ML-HSE06 + SOC gives the InGaAs (In content 31.25%)/Hg₀.₃₁₂₅Zn₀.₆₈₇₅S₀.₁₂₅Se₀.₈₇₅ heterojunction, strained to In₀.₈₇₅Al₀.₁₂₅P (110) a predicted bandgap of Hg₀.₃₁₂₅Zn₀.₆₈₇₅S₀.₁₂₅Se₀.₈₇₅ of 1.31 eV.
ML-HSE06 + SOC predicts that the InGaAs (In content 50%)/MgSeTe (Te content 56.25%) heterojunction, strained to InAs (110) has a predicted bandgap of MgSe₀.₄₃₇₅Te₀.₅₆₂₅ of 2.82 eV.
ML-HSE06 + SOC gives the GaSb/Al₀.₅Ga₀.₅As₀.₃₇₅Sb₀.₆₂₅ heterojunction, strained to Zn₀.₅Cd₀.₅Te (001) a predicted bandgap of Al₀.₅Ga₀.₅As₀.₃₇₅Sb₀.₆₂₅ of 0.67 eV.
ML-HSE06 + SOC predicts that the InGaAs (In content 43.75%)/In₀.₈₁₂₅Al₀.₀₆₂₅Ga₀.₁₂₅As heterojunction, strained to InP (001) has a predicted bandgap of In₀.₈₁₂₅Al₀.₀₆₂₅Ga₀.₁₂₅As of 0.511 eV.
ML-HSE06 + SOC gives the MgZnO (Mg content 31.25%)/MgZnO (Mg content 37.5%) heterojunction, strained to ZnO (0001) a predicted bandgap of Mg₀.₃₇₅Zn₀.₆₂₅O of 3.38 eV.
ML-HSE06 + SOC predicts that the InGaAs (In content 50%)/In₀.₁₈₇₅Al₀.₅Ga₀.₃₁₂₅P₀.₁₈₇₅Sb₀.₈₁₂₅ heterojunction, strained to Zn₀.₆₂₅Cd₀.₃₇₅Se (001) has a predicted bandgap of In₀.₁₈₇₅Al₀.₅Ga₀.₃₁₂₅P₀.₁₈₇₅Sb₀.₈₁₂₅ of 0.96 eV.
ML-HSE06 + SOC predicts that the HgZnS (Hg content 50%)/Hg₀.₁₈₇₅Zn₀.₅₆₂₅Mg₀.₂₅Se heterojunction, strained to InP (001) has a predicted bandgap of Hg₀.₁₈₇₅Zn₀.₅₆₂₅Mg₀.₂₅Se of 1.81 eV.
ML-HSE06 + SOC predicts that the In₀.₁₂₅Ga₀.₈₇₅As₀.₁₈₇₅Sb₀.₈₁₂₅/InGaAs (In content 93.75%) heterojunction, strained to Al₀.₃₇₅Ga₀.₆₂₅Sb (001) has a predicted bandgap of In₀.₉₃₇₅Ga₀.₀₆₂₅As of 0.215 eV.
ML-HSE06 + SOC gives the AlGaAs (Al content 12.5%)/HgO heterojunction, strained to GaAs (110) a predicted bandgap of HgO of 1.02 eV.
ML-HSE06 + SOC gives the GaAsSb (Sb content 50%)/GaAsSb (Sb content 43.75%) heterojunction, strained to InP (001) a predicted bandgap of GaAs₀.₅₆₂₅Sb₀.₄₃₇₅ of 0.69 eV.
ML-HSE06 + SOC predicts that the SiGe (Ge content 25%)/Si heterojunction, strained to Si₀.₇₁₈₇₅Ge₀.₂₈₁₂₅ (110) has a predicted bandgap of Si of 1.05 eV.
ML-HSE06 + SOC predicts that the InGaAs (In content 37.5%)/GaAsSb (Sb content 37.5%) heterojunction, strained to In₀.₆₂₅Al₀.₃₇₅P (001) has a predicted bandgap of GaAs₀.₆₂₅Sb₀.₃₇₅ of 0.82 eV.
ML-HSE06 + SOC predicts that the SiGe (Ge content 46.875%)/Si₀.₆₈₇₅Ge₀.₁₈₇₅Sn₀.₁₂₅ heterojunction, strained to Si₀.₇₅Ge₀.₂₅ (001) has a predicted bandgap of Si₀.₆₈₇₅Ge₀.₁₈₇₅Sn₀.₁₂₅ of 0.634 eV.
ML-HSE06 + SOC gives the In₀.₆₈₇₅Al₀.₀₆₂₅Ga₀.₂₅As/ZnS₀.₂₅Se₀.₄₃₇₅Te₀.₃₁₂₅ heterojunction, strained to AlAs₀.₈₁₂₅Sb₀.₁₈₇₅ (001) a predicted bandgap of ZnS₀.₂₅Se₀.₄₃₇₅Te₀.₃₁₂₅ of 1.95 eV.
ML-HSE06 + SOC predicts that the Al₀.₈₇₅Ga₀.₁₂₅As₀.₈₇₅Sb₀.₁₂₅/In₀.₁₈₇₅Ga₀.₈₁₂₅As₀.₅₆₂₅P₀.₄₃₇₅ heterojunction, strained to GaAs (001) has a predicted bandgap of In₀.₁₈₇₅Ga₀.₈₁₂₅As₀.₅₆₂₅P₀.₄₃₇₅ of 1.53 eV.
ML-HSE06 + SOC gives the HgZnS (Hg content 50%)/ZnCdS (Zn content 31.25%) heterojunction, strained to Zn₀.₈₇₅Cd₀.₁₂₅Se (001) a predicted bandgap of Zn₀.₃₁₂₅Cd₀.₆₈₇₅S of 2.35 eV.
ML-HSE06 + SOC gives the ZnSe/In₀.₅₆₂₅Ga₀.₄₃₇₅As₀.₈₇₅Sb₀.₁₂₅ heterojunction, strained to GaAs (110) a predicted bandgap of In₀.₅₆₂₅Ga₀.₄₃₇₅As₀.₈₇₅Sb₀.₁₂₅ of 0.471 eV.
ML-HSE06 + SOC gives the In₀.₁₈₇₅Ga₀.₈₁₂₅As₀.₆₈₇₅P₀.₃₁₂₅/AlPSb (Sb content 37.5%) heterojunction, strained to In₀.₂₅Al₀.₇₅As (001) a predicted bandgap of AlP₀.₆₂₅Sb₀.₃₇₅ of 1.37 eV.
ML-HSE06 + SOC predicts that the InAlAs (In content 18.75%)/In₀.₅Al₀.₅As₀.₇₅P₀.₂₅ heterojunction, strained to GaAs₀.₄₃₇₅Sb₀.₅₆₂₅ (110) has a predicted bandgap of In₀.₅Al₀.₅As₀.₇₅P₀.₂₅ of 1.45 eV.
ML-HSE06 + SOC gives the InAlSb (In content 12.5%)/InGaSb (In content 43.75%) heterojunction, strained to AlSb (001) a predicted bandgap of In₀.₄₃₇₅Ga₀.₅₆₂₅Sb of 0.303 eV.
ML-HSE06 + SOC predicts that the InAs/GaP heterojunction, strained to AlSb (110) has a predicted bandgap of GaP of 0.245 eV.
ML-HSE06 + SOC gives the In₀.₃₇₅Ga₀.₆₂₅As₀.₈₇₅Sb₀.₁₂₅/In₀.₅Al₀.₅As₀.₇₅P₀.₂₅ heterojunction, strained to InP (001) a predicted bandgap of In₀.₅Al₀.₅As₀.₇₅P₀.₂₅ of 1.59 eV.
ML-HSE06 + SOC gives the ZnTe/HgMgSe (Hg content 31.25%) heterojunction, strained to GaSb (001) a predicted bandgap of Hg₀.₃₁₂₅Mg₀.₆₈₇₅Se of 1.85 eV.
ML-HSE06 + SOC gives the AlGaAs (Al content 81.25%)/AlAsP (P content 62.5%) heterojunction, strained to InP (001) a predicted bandgap of AlAs₀.₃₇₅P₀.₆₂₅ of 1.51 eV.
ML-HSE06 + SOC predicts that the MgZnO (Mg content 31.25%)/In₀.₁₂₅Al₀.₇₅Ga₀.₁₂₅N heterojunction, strained to Al₀.₁₈₇₅Ga₀.₈₁₂₅N (0001) has a predicted bandgap of In₀.₁₂₅Al₀.₇₅Ga₀.₁₂₅N of 3.89 eV.
ML-HSE06 + SOC gives the GaAsSb (Sb content 87.5%)/InAlAs (In content 37.5%) heterojunction, strained to InAs (001) a predicted bandgap of In₀.₃₇₅Al₀.₆₂₅As of 1.14 eV.
ML-HSE06 + SOC predicts that the GaN/In₀.₁₂₅Al₀.₆₂₅Ga₀.₂₅N heterojunction, strained to InN (0001) has a predicted bandgap of In₀.₁₂₅Al₀.₆₂₅Ga₀.₂₅N of 1.79 eV.
ML-HSE06 + SOC predicts that Zn0.0625Cd0.9375Te/Hg0.375Cd0.625Te on Zn0.3125Mg0.6875Te(110) has a predicted bandgap of Hg₀.₃₇₅Cd₀.₆₂₅Te of 0.596 eV.
ML-HSE06 + SOC predicts that the CdS/Al₀.₇₅Ga₀.₂₅As₀.₂₅Sb₀.₇₅ heterojunction, strained to InAs (001) has a predicted bandgap of Al₀.₇₅Ga₀.₂₅As₀.₂₅Sb₀.₇₅ of 1.39 eV.
ML-HSE06 + SOC gives the SiGe (Ge content 87.5%)/SiGe (Ge content 40.625%) heterojunction, strained to Si₀.₇₅Ge₀.₂₅ (110) a predicted bandgap of Si₀.₅₉₃₇₅Ge₀.₄₀₆₂₅ of 0.92 eV.
ML-HSE06 + SOC predicts that the CdSTe (Te content 18.75%)/InAlAs (In content 81.25%) heterojunction, strained to InP (001) has a predicted bandgap of In₀.₈₁₂₅Al₀.₁₈₇₅As of 0.76 eV.
ML-HSE06 + SOC predicts that Hg0.3125Zn0.6875S0.3125Se0.6875/Al0.6875Ga0.3125As0.875P0.125 on GaAs(001) has a predicted bandgap of Al₀.₆₈₇₅Ga₀.₃₁₂₅As₀.₈₇₅P₀.₁₂₅ of 1.99 eV.